# Neural-network predictions for real and hypothetical materials (not simulated directly)

Within ML-r2SCAN meta-GGA, a (10-1) slab of Sn5Mg4La6Ba2N5 in No. 8 is found to have an E_vac − EF of 2.80 eV.
Within ML-r2SCAN meta-GGA, SrZr2SbOs3 in No. 160 (remark: without LO-TO splitting) is found to have a highest-frequency Γ mode without LO–TO splitting of 242 1/cm.